# Estimates from a network trained on simulations for real and hypothetical materials

CuRe₂O₈ (copper(II) perrhenate) [C2/m], (110) surface plane, from the bulk band edges | ML-hybrid DFT (HSE06) | ionization potential 9.58 eV
BaSr₂Sb₂O₈(011̄2) surface [R3̄m], from the bulk band edges | ML-hybrid DFT (HSE06) | ionization potential 6.97 eV